Approximate values: calculated results with some random noise added.

Within approximate r2SCAN+rVV10, the work of separation for Nb2O5(100) covered by SiO2(101) [P41212] comes to 1.7 J m⁻².
According to approximate HSE, the partition energy E_part (in In0.25Ga0.75As − in GaAs) for Fe substituting for Ga or In at the In0.25Ga0.75As/GaAs(001) interface (2D concentration of 1.56×10¹⁴ atoms per cm²) equals 0.05 eV.
The entry for Si on Hf's site next to Ti on Hf's site in monoclinic HfO2 (P21/c) (remark: some electrons of Si_Hf–Ti_Hf(-3) may be the host's own) records the approximate r²SCAN (3-/2-) charge transition level above the VBM as about 4.13 eV.
In this work, the three-dimensional migration energy for Ga migration by the interstitial mechanism in BAs (F-43m, zinc-blende, charge +1) (remark: r2SCAN's barrier changed by -0.38 eV from the smaller supercell to the larger, so it may not be converged in the cell's size; In r2SCAN a form with the displaced host atom further from the guest, or the host further rearranged, lies up to 0.8 eV below the lowest compact form; The lowest form's or the saddle's largest moves, in the smaller cell and then in HSE06, add up to over 0.8 Å, so HSE06's value is less sure) at the approximate HSE level is about 1.39 eV.
Within approximate HSE, the metastable (2+/3+) charge transition level above the VBM for S on O's site next to W on Hf's site in monoclinic HfO2 (P21/c) (remark: a level of S_O–W_Hf may be missing) comes to 0.8 eV.
The approximate r²SCAN value of the (1+/2+) charge transition level above the VBM for the N-Zr pair (N_{O}–Zr_{Si}) in α-quartz SiO2 (P3221, #154) is about 0.69 eV.
[approximate HSE06 + spin-orbit coupling] The ΔEc (second layer relative to the first layer) for the AlGaAs (Al fraction 0.5)/In0.5Al0.5As0.25P0.75 interface on GaAs(001) is -0.12 eV.
Applied to GaSe(0001) [P63/mmc] covered by SrPd2(111) (remark: this method failed a lab check: work of separation), approximate r2SCAN+rVV10 gives the work of separation as 0.51 J m⁻².
In the case of the P-Re pair (P_{S}–Re_{Mo}) in 2H-MoS2 (P63/mmc, #194) (remark: the donor level of Re_Mo is probably too deep), the complex binding energy (positive if bound) for neutral pair from neutral constituents from approximate HSE is about 1.38 eV.
With approximate r²SCAN, the activation energy for diffusion for Al-vacancy-assisted migration of Al-site Sn in fcc Al is 1.41 eV.
The approximate HSE value of the complex binding energy (positive if bound) for neutral pair from neutral constituents for Lu on Hf's site next to S on O's site in monoclinic HfO2 (P21/c) (remark: a level of Lu_Hf–S_O may be missing) is about 1.92 eV.
If you need the energy at the top of the highest solute-atom jump for Si-vacancy-assisted migration of Si-site As in 4H-SiC (q=-2, unpaired electrons: 1), approximate r²SCAN gives about 2.4 eV.
Q: What is the approximate r²SCAN energy difference (Ge site in the 3rd atomic plane of Si0.25Ge0.75 minus main interface site) for Bi substituting for Ge or Si at the interface of Ge grown on Si0.25Ge0.75(001) (2D concentration of 1.59×10¹⁴ atoms per cm²) (remark: the alloy is an ordered stand-in)? A: 0.03 eV.
If you need the activation energy for diffusion for Ti-vacancy-assisted migration of Ti-site Si in hcp Ti, approximate r²SCAN gives about 3.5 eV.
At the approximate r2SCAN+rVV10 level, the work of separation for Pd(001) on top of LaInO3(100) (remark: this method failed a lab check: a work of adhesion's change between two substrates) is 1.8 J m⁻².
The approximate PBE0 result for the (0/1+) charge transition level above the VBM of the Sc-N pair (Sc_{Al}–N_{i}) in wurtzite AlN is 1.62 eV.
In the case of the MoSe2(0001)/Li3P(10-10) heterointerface, the ΔEv (film relative to the substrate) from approximate r2SCAN+rVV10 with HSE06 band edges is -0.6 eV.
For the metastable (3-/2-) charge transition level below the CBM of the La-W pair (La_{Hf}–W_{Hf}) in ordered Hf0.5Zr0.5O2 (Pc, #7, alloy in an ordered configuration), approximate HSE yields about 0.2 eV.
